# Approximate values from a learned model for possibly hypothetical materials

According to ML-HSE06 + SOC, the Al0.1875Ga0.8125As0.625P0.375–Al0.0625Ga0.9375As0.6875P0.125Sb0.1875 heterointerface, (001) orientation, at the in-plane lattice constant of GaAs (remark: this method failed a lab check) has an electron barrier from the first layer into the second of -0.2 eV.